Formula & Theory & Remark & Predicted gap without tail states [eV] \\
\hline
Sb$_{25}$Te$_{40}$Se$_{35}$ glass (at.%) & ML-HSE06 & a learned potential made the glass & 1.29 \\
Ga$_{21}$Sb$_8$Te$_{42}$Se$_{29}$ glass (at.%) & ML-r2SCAN+D3 & a learned potential made the glass & 1.13 \\